Machine-learning estimates, not calculations

C2/c Ta6S(001) on P21/c MoO2(100) by ML-predicted r2SCAN+rVV10 → interfacial work of separation 3.3 J/m²
BaSnO$_3$(110)/K$_2$SiF$_6$(110) interface by ML-predicted r2SCAN+rVV10 → interfacial work of separation 0.6 J/m²
Pmn21 TaIrTe4(001) on Fm-3m Co(111) by ML-predicted r2SCAN+rVV10 → interfacial work of separation 1.4 J/m²
Nb$_3$Sn(111)/TaO$_2$(100) interface by ML-predicted r2SCAN+rVV10 → interfacial work of separation 1.9 J/m²
CdZnTe$_2$(100) [zincblende (110)]/CdTe(100) interface by ML-predicted r2SCAN+rVV10 → interfacial work of separation 0.4 J/m²
CoSi(110) covered by Pd(001) by ML-predicted r2SCAN+rVV10 (remark: this method has passed no lab check, and failed one on pairs that react) → interfacial work of separation 3.9 J/m²
Cmcm HfSi2(021) on Pm-3m SrHg(110) by ML-predicted r2SCAN+rVV10 → interfacial work of separation 1.8 J/m²
I4/mmm SrGa4(112) on Pm-3m YbIn(111) by ML-predicted r2SCAN+rVV10 → interfacial work of separation 1.7 J/m²
LuPd(110)/CuS$_2$(110) interface by ML-predicted r2SCAN+rVV10 → interfacial work of separation 3.7 J/m²
NiSb(0001)/AlP(111)A interface by ML-predicted r2SCAN+rVV10 (remark: this method failed a lab check: work of separation) → interfacial work of separation 3 J/m²
Ni(100)/Pd$_3$P$_2$S$_8$(0001) interface by ML-predicted r2SCAN+rVV10 (remark: this method failed a lab check: work of separation) → interfacial work of separation 1.2 J/m²
SrPd$_2$(110)/rhombohedral LaAlO$_3$(01$\bar{1}$2) interface by ML-predicted r2SCAN+rVV10 (remark: this method failed a lab check: work of separation) → interfacial work of separation 1.5 J/m²
NiSi(111) covered by La(001) by ML-predicted r2SCAN+rVV10 (remark: this method has passed no lab check, and failed one on pairs that react) → interfacial work of separation 2.9 J/m²
CuCrO$_2$(1$\bar{1}$02)/K$_2$O(110) interface by ML-predicted r2SCAN+rVV10 → interfacial work of separation 1 J/m²
Ti$_2$AlN(0001)/TaSi$_2$(0001) interface by ML-predicted r2SCAN+rVV10 → interfacial work of separation 4.9 J/m²
Co$_2$AlSi$_2$(0001)/MoC(10$\bar{1}$0) interface by ML-predicted r2SCAN+rVV10 → interfacial work of separation 3.5 J/m²